ML estimates for materials that may not exist

Compound  Symmetry  Method  E_coh (SOC) [eV atom⁻¹]
orthorhombic Mg1 Ta1 Te4  No. 31  ML-r²SCAN+rVV10  3.58
AgRhTe4  P21/c  ML-r²SCAN+rVV10  3.20
monoclinic Ca1 Pd2 Sc1 Sr4  No. 11  ML-r²SCAN  3.02
cubic As8 Ga6 Sn1 Zn1  No. 216  ML-r²SCAN+rVV10  3.34
ScHf3Ir12  P4/mmm  ML-r²SCAN  6.99
tetragonal La1 Pd8 Pt8 Zr1  No. 139  ML-r²SCAN  5.12
tetragonal Au1 Ca1 La2  No. 99  ML-r²SCAN  3.75
IrRh4Zn2Sn  P4/mmm  ML-r²SCAN  4.47
orthorhombic P2 W1 Y2 Zn1  No. 72  ML-r²SCAN  4.95
Cs2SrGeS4  I-42m  ML-r²SCAN+rVV10  3.86
cubic F1 Pt2 Sc1  No. 225  ML-r²SCAN  5.54
LiK2RhCl6  P-3m1  ML-r²SCAN+rVV10  3.42